Task: estimate the ML-hybrid DFT (HSE06) result for bismuth tetroxide(010) [Pnma] (from the bulk band edges).
Answer: ionisation energy 6.33 eV

Task: estimate the ML-r²SCAN+rVV10 with HSE06 band edges result for the 4H SiC (11-20)/P42/mnm MgF2 (110) interface.
Answer: valence band step from MgF2 to SiC 5.32 eV

Task: estimate the ML-r²SCAN+U result for Ra2GaPaO6 [Fm-3m].
Answer: mh* 1.71 m_0

Q: What does ML-r²SCAN with HSE06's shift give for glassy Si31Te33Se17S19 (at.%) (remark: a learned potential made the glass; this method failed a lab check)?
A: The estimated Tauc bandgap Eg is 1.56 eV.

Task: estimate the ML-DFT (r2SCAN) result for Cu7Si(331) [Fm-3m].
Answer: surface formation energy 1.67 J m-2

Task: estimate the ML-HSEsol result for Hf8Hg7PbIr16P32 [I-4].
Answer: estimated band gap 0.26 eV

Task: estimate the ML-RPBE result for Al27P25S(012) [P1].
Answer: E_ads of OH (RPBE) -0.82 eV

Task: estimate the ML-DFT (r2SCAN) result for a largely disordered HfRu gate on a-ZrO2, with 2 O/nm² at the interface (remark: a learned potential made the glass; this method failed a lab check).
Answer: effective gate work function φm,eff 3.69 eV

Task: estimate the ML-r²SCAN+rVV10 result for (AsH4)2InCl5·H2O [Pnma].
Answer: bulk elastic modulus 12.5 GPa

Task: estimate the ML-DFT (r2SCAN) result for Pt5Ga3 on top of Ga2AsP (001).
Answer: interfacial energy γ 0.60 J m-2

Task: estimate the ML-r²SCAN+rVV10 result for Fm-3m PtIn2(111) on P63/mmc YSF(0001) (remark: this method failed a lab check).
Answer: separation work 0.53 J m-2

Q: What does ML-r²SCAN with HSE06 band edges give for LaNi3 on top of BeTe (110) (remark: this method failed a lab check)?
A: The n-type SBH is 1.32 eV.

Task: estimate the ML-r²SCAN with HSE06's shift result for glassy Si0.61Y0.39O1.247N0.372 (remark: a learned potential made the glass; this method failed a lab check).
Answer: estimated Tauc bandgap Eg 5.02 eV

Task: estimate the ML-DFT (r2SCAN) result for Cu5RuO4 [C2/m].
Answer: plasma frequency ωp 1.49 eV

Q: What does ML-DFT (r2SCAN) give for Ni2Bi3Sb3Rh2 [P-3m1]?
A: The room-temperature resistivity is 25.5 micro-ohm cm.

Q: What does ML-DFT (r2SCAN) give for the (10-12) surface of BaLaAu4 [P6/mmm]?
A: The workfunction is 3.06 eV.